Estimated by a model fitted to DFT

Task: estimate the surrogate r2SCAN+rVV10 result for hexagonal YB2(10-11)/orthorhombic W2C(111).
Answer: work of separation 3.74 J/m²

Q: What does surrogate r2SCAN+rVV10 give for Be(0001) on IrO2(110) (rutile structure) (remark: this method has passed no lab check, and failed one on pairs that react)?
A: The work of separation is 3.62 J/m².

Q: What does surrogate r2SCAN+rVV10 give for orthorhombic BaZnF4(010)/tetragonal AgLaOS(001)?
A: The work of separation is 0.44 J/m².

Q: What does surrogate r2SCAN+rVV10 give for orthorhombic BaPbO3(001)/rhombohedral RbErS2(10-14)?
A: The work of separation is 0.93 J/m².